Output of a DFT surrogate for materials that may not exist (not calculations):

Calculations on HfZr₃Ge₂C₂ (No. 156) with ML-r2SCAN yield a modulus of elasticity in tension of 240 GPa. With ML-r2SCAN+U, we obtain for Sr₄Cr₂TcO₁₂ (No. 186) a modulus of elasticity in tension of 131 GPa. With ML-r2SCAN+U, we obtain for HfWO4 (I41/amd) a modulus of elasticity in tension of 384 GPa. Calculations on CaCr₂Al (No. 225) with ML-r2SCAN yield a modulus of elasticity in tension of 92 GPa. Calculations on CsThSnP3 (P21) with ML-r2SCAN yield a modulus of elasticity in tension of 41 GPa. With ML-r2SCAN, we obtain for Zr2RhPdIn2 (P-6m2) a modulus of elasticity in tension of 97 GPa. Calculations on HfGeO₄ (hafnium germanate) (No. 109) with ML-r2SCAN yield a modulus of elasticity in tension of 294 GPa. With ML-r2SCAN, we obtain for ZnAl₁₂ (No. 204) a modulus of elasticity in tension of 100 GPa. With ML-r2SCAN+U, we obtain for CaLaScIrO₆ (No. 7) a modulus of elasticity in tension of 179 GPa. With ML-r2SCAN+rVV10, we obtain for Co₃Te₂Se (No. 24) a modulus of elasticity in tension of 57 GPa. Calculations on Au₃In₂Bi₂ (No. 12) with ML-r2SCAN+rVV10 yield a modulus of elasticity in tension of 37 GPa. With ML-r2SCAN, we obtain for Rb₂TiSeO₆ (No. 146) a modulus of elasticity in tension of 74 GPa. Calculations on Mg₂Zr₂Fe₈Co₃Si₅ (No. 160) with ML-r2SCAN yield a modulus of elasticity in tension of 215 GPa. With ML-r2SCAN, we obtain for Pd₅Ag (No. 65) a modulus of elasticity in tension of 140 GPa. Calculations on Mg4TiO5 (P63/mmc) with ML-r2SCAN+U yield a modulus of elasticity in tension of 321 GPa. With ML-r2SCAN, we obtain for ScNi₆Si₆ (No. 191) a modulus of elasticity in tension of 267 GPa.